Crystal & Space group & System & Method & Remark & Result \\
\hline
amorphous Ti$_{0.5}$In$_{0.27}$Hf$_{0.23}$O$_{1.865}$ & - & - & ML-r2SCAN with HSE06's shift & a learned potential made the glass; this method failed a lab check & predicted Tauc gap 4.1 eV \\
Na$_{3}$GaP$_{2}$ & Ibam, #72 & (0 1 0) surface plane, from the bulk band edges & ML-DFT (r2SCAN) & - & E$_{vac}$ − E$_{VBM}$ 3.0 eV \\
Be4AlHC2O & P63mc & - & ML-DFT (r2SCAN) & - & formation energy per atom -0.7 eV atom⁻¹ \\
Sn$_{3}$Pt & P-1, #2 & - & ML-DFT (r2SCAN) & - & plasma energy 4.7 eV \\